formula; space group; functional; remark; estimated band gap [eV]
SrVTaO6; P-31c; ML-hybrid DFT (HSE06); -; 3.6
Na3CeY2S6; C2/m, No. 12; ML-hybrid DFT (HSE06); -; 2.8
GeAs2Se5; P21, No. 4; ML-hybrid DFT (HSE06); -; 1.9
Ca2In2Ga2BiAu3; P-43n, No. 218; ML-hybrid DFT (HSE06); -; 0.0
Cs2W3O8F4; C2, No. 5; ML-hybrid DFT (HSE06); -; 4.4
La2CoSnO6; P21/c, No. 14; ML-HSE06+D3; -; 4.2
K2U2TiSe6; C2/m, No. 12; ML-hybrid DFT (HSE06); -; 0.5
Y2LuCu3O6; I41md, No. 109; ML-hybrid DFT (HSE06); -; 3.5
Ti3Ni2Sn3; P3m1, No. 156; ML-hybrid DFT (HSE06); -; 0.0
Ce2Ge3Te6; R-3m, No. 166; ML-GW (G0W0@r2SCAN); -; 0.9
CuAlSeTe; Cc, No. 9; ML-DD-r2SCANH with spin-orbit coupling; -; 2.2
LiSmMo2O8; I-4; ML-G0W0 with spin-orbit coupling; 4f levels left out; 5.3
Mn(CrO)2(PO4)2; P21/c, No. 14; ML-hybrid DFT (HSE06); -; 2.1
LaHgAs2O6; Pc, No. 7; ML-hybrid DFT (HSE06); -; 2.8
Cd2AsI; Pnma; ML-G0W0 with spin-orbit coupling; -; 1.6
RbGdMgTe3; Cmcm, No. 63; ML-HSEsol; -; 2.4
CaMnTeO6; Pmm2, No. 25; ML-hybrid DFT (HSE06); -; 3.8
H35C32N11; P21/c, No. 14; ML-hybrid DFT (HSE06); -; 3.5
C8H18N2NiLi2O2; P21/c, No. 14; ML-hybrid DFT (HSE06); -; 4.3
Na3Al3Fe2Mo8O32; P21, No. 4; ML-hybrid DFT (HSE06); -; 2.6
CdBe3Se4; Pmn21; ML-G0W0 with spin-orbit coupling; -; 4.0
KNaCdSn; Cmm2, No. 35; ML-hybrid DFT (HSE06); -; 0.1
CuGaSnS4; Imma, No. 74; ML-HSE06+D3; -; 1.4
HfZr6TaSnC5; I4/mmm, No. 139; ML-hybrid DFT (HSE06); -; 0.0